Surrogate-model predictions

tetragonal Sn(110)/cubic ZrIr$_3$(100) | ML-r2SCAN+rVV10 | work of separation W$_{sep}$ 3.87 J m⁻²
rhombohedral InF$_3$(01-12)/tetragonal CoF$_2$(100) | ML-r2SCAN+rVV10 | work of separation W$_{sep}$ 0.83 J m⁻²
Hf(0001) on YAlO3(100) (orthorhombic perovskite structure) | ML-r2SCAN+rVV10 (remark: this method failed a lab check: a work of adhesion's change between two substrates) | work of separation W$_{sep}$ 2.26 J m⁻²
Pm-3m MgPd(110) on Pm-3m Fe4N(100) | ML-r2SCAN+rVV10 | work of separation W$_{sep}$ 2.82 J m⁻²
P6/mmm HfB2(10-11) on Fm-3m K2Se(110) | ML-r2SCAN+rVV10 (remark: this method failed a lab check: work of separation) | work of separation W$_{sep}$ 0.92 J m⁻²
cubic HoTe(100)/tetragonal CuInTe$_2$(110) | ML-r2SCAN+rVV10 (remark: this method failed a lab check: work of separation) | work of separation W$_{sep}$ 0.83 J m⁻²
tetragonal CuAl$_2$(110)/cubic TbZn(110) | ML-r2SCAN+rVV10 | work of separation W$_{sep}$ 2.33 J m⁻²
Co2MnSi(110) grown on LaCrO3(001) | ML-r2SCAN+rVV10 (remark: this method failed a lab check: work of separation) | work of separation W$_{sep}$ 1.54 J m⁻²
cubic KCl(110)/cubic CsF(110) | ML-r2SCAN+rVV10 | work of separation W$_{sep}$ 0.69 J m⁻²
Im-3m Li(100) on P-3m1 ZrTe2(0001) | ML-r2SCAN+rVV10 | work of separation W$_{sep}$ 1.52 J m⁻²
Pm-3m Pd3Sn(100) on P63/mmc Mg(0001) | ML-r2SCAN+rVV10 | work of separation W$_{sep}$ 3.44 J m⁻²
F-43m AlAs(110) on Pm-3m CsCl(110) | ML-r2SCAN+rVV10 | work of separation W$_{sep}$ 0.39 J m⁻²
Ir(111) on Zr-terminated SrZrO$_3$(010) | ML-r2SCAN+rVV10 (remark: this method failed a lab check: a work of adhesion's change between two substrates) | work of separation W$_{sep}$ 1.59 J m⁻²
cubic ZrN(100)/cubic LaSn$_3$(111) | ML-r2SCAN+rVV10 | work of separation W$_{sep}$ 1.36 J m⁻²
orthorhombic ScSi(010)/hexagonal Be(0001) | ML-r2SCAN+rVV10 | work of separation W$_{sep}$ 2.34 J m⁻²
tetragonal RuO$_2$(100)/tetragonal Mo$_3$B$_2$(201) | ML-r2SCAN+rVV10 | work of separation W$_{sep}$ 3.88 J m⁻²
P4/mmm TiAl(001) on I-4 Ni3P(101) | ML-r2SCAN+rVV10 | work of separation W$_{sep}$ 4.68 J m⁻²
hexagonal PbI$_2$(0001)/cubic Rb$_2$SnCl$_6$(111) | ML-r2SCAN+rVV10 | work of separation W$_{sep}$ 0.18 J m⁻²
orthorhombic Cu$_2$GeTe$_3$(121)/rhombohedral Ni$_3$Se$_2$(01-12) | ML-r2SCAN+rVV10 | work of separation W$_{sep}$ 1 J m⁻²
cubic YH$_2$(110)/tetragonal PaAs$_2$(001) | ML-r2SCAN+rVV10 | work of separation W$_{sep}$ 1.39 J m⁻²
cubic ThN(100)/orthorhombic AgCuS(010) | ML-r2SCAN+rVV10 (remark: this method failed a lab check: work of separation) | work of separation W$_{sep}$ 1.84 J m⁻²
cubic NbC(100)/cubic TiC(100) | ML-r2SCAN+rVV10 | work of separation W$_{sep}$ 4.03 J m⁻²
hexagonal VB$_2$(10-11)/trigonal MgCl$_2$(0001) | ML-r2SCAN+rVV10 (remark: this method failed a lab check: work of separation) | work of separation W$_{sep}$ 0.26 J m⁻²
Immm V3B4(112) on P63mc CdSe(10-10) | ML-r2SCAN+rVV10 (remark: this method failed a lab check: work of separation) | work of separation W$_{sep}$ 1.37 J m⁻²